Machine-learning estimates, not calculations

Crystal; Space group; System; Method; Result
zinc blende boron monoarsenide; -; Sr_B–Cl_As complex; estimated HSE; complex binding energy (energy released on pairing) for (Cl_As-Sr_B)^- formed from Cl_As^0 + Sr_B^- 1.51 eV
HfO2; Pca21; B on Hf's site next to Mg on Hf's site; ML-estimated HSE; complex binding energy (energy released on pairing) for (B_Hf-Mg_Hf)^5- formed from B_Hf^3- + Mg_Hf^2- -0.51 eV
A-lanthanum(III) oxide; -; Zr_La–F_O complex; ML-HSE; complex binding energy (energy released on pairing) for (F_O-Zr_La)^0 formed from F_O^+ + Zr_La^- 0.35 eV
wurtzite GaN; P63mc; W on Ga's site next to interstitial C; surrogate HSE; complex binding energy (energy released on pairing) for (W_Ga-C_i)^0 formed from W_Ga^0 + C_i^0 2.03 eV
ordered Hf0.5Zr0.5O2; Pc; Sc_Hf–Re_Zr complex, atomically ordered alloy; ML-predicted HSE; complex binding energy (energy released on pairing) for (Re_Zr-Sc_Hf)^- formed from Re_Zr^0 + Sc_Hf^- 0.07 eV
CuAu-I ordered In0.5Ga0.5As; -; Be_i–Ca_In complex, atomically ordered alloy; surrogate HSE; complex binding energy (energy released on pairing) for (Ca_In-Be_i)^+ formed from Ca_In^- + Be_i^2+ 0.88 eV
Si (elemental silicon); -; Na_i–V_Si complex; estimated HSE; complex binding energy (energy released on pairing) for (V_Si-Na_i)^0 formed from V_Si^- + Na_i^+ 1.02 eV
rhombohedral lanthanum aluminum oxide; -; Sr_Al–Mn_Al complex; ML-estimated HSE; complex binding energy (energy released on pairing) for neutral pair from neutral constituents 1.49 eV
wurtzite ZnO; P63mc; C on O's site next to Si on Zn's site; ML-HSE; complex binding energy (energy released on pairing) for (C_O-Si_Zn)^0 formed from C_O^- + Si_Zn^2+ + e⁻ 1.73 eV
bixbyite indium sesquioxide; Ia-3; Sn_In–As_In complex; ML-HSE; complex binding energy (energy released on pairing) for (As_In-Sn_In)^+ formed from As_In^0 + Sn_In^+ 0.08 eV
tetragonal strontium titanium oxide; I4/mcm; O_Sr–As_Sr complex; ML-HSE; complex binding energy (energy released on pairing) for neutral pair from neutral constituents 1.05 eV
monoclinic zirconium oxide; P2_1/c; Cl_i–W_Zr complex; surrogate HSE; complex binding energy (energy released on pairing) for (W_Zr-Cl_i)^2+ formed from W_Zr^2+ + Cl_i^0 0.21 eV
ZnSe (zinc(II) selenide); -; Ti_Zn–Sr_Zn complex; ML-HSE; complex binding energy (energy released on pairing) for Fermi energy at mid-gap 0.12 eV
beta-gallia; -; Be_Ga–B_Ga complex; ML-estimated HSE; complex binding energy (energy released on pairing) for (B_Ga-Be_Ga)^- formed from B_Ga^0 + Be_Ga^- 0.01 eV
Si2N2O (disilicon dinitride oxide); Cmc2_1; Se_N–C_N complex; ML-estimated HSE; complex binding energy (energy released on pairing) for (C_N-Se_N)^2- formed from C_N^- + Se_N^- -0.35 eV
GaAs (gallium(III) arsenide); -; P_Ga–Be_Ga complex; ML-predicted HSE; complex binding energy (energy released on pairing) for (Be_Ga-P_Ga)^- formed from Be_Ga^- + P_Ga^0 0.1 eV
zinc blende carborundum; -; Sr_C–Sb_Si complex; surrogate HSE; complex binding energy (energy released on pairing) for (Sb_Si-Sr_C)^3+ formed from Sb_Si^+ + Sr_C^2+ -0.45 eV
hafnon (hafnium orthosilicate); -; Si_Hf–Ge_Hf complex; ML-predicted HSE; complex binding energy (energy released on pairing) for Fermi energy at mid-gap 0.29 eV
cubic scandium(III) oxide; -; Na_i–Be_Sc complex; estimated HSE; complex binding energy (energy released on pairing) for (Be_Sc-Na_i)^- formed from Be_Sc^- + Na_i^0 0.89 eV
anatase (titania); -; B_Ti–As_O complex; surrogate HSE; complex binding energy (energy released on pairing) for Fermi level at the host's own trapped hole's level 2.37 eV
C (carbon); Fd-3m; Te_C–S_C complex; ML-predicted HSE; complex binding energy (energy released on pairing) for (S_C-Te_C)^2+ formed from S_C^+ + Te_C^+ 0.65 eV
tetragonal germanium oxide; -; V_Ge–W_Ge complex; ML-HSE; complex binding energy (energy released on pairing) for (W_Ge-V_Ge)^2+ formed from W_Ge^2+ + V_Ge^0 0.98 eV
hexagonal boron nitride; -; La_B–C_B complex; estimated HSE; complex binding energy (energy released on pairing) for neutral pair from neutral constituents 0.92 eV
2H-molybdenum(IV) sulfide; P6_3/mmc; K_i–Cl_S complex; estimated HSE; complex binding energy (energy released on pairing) for Fermi energy at the conduction band edge 0.08 eV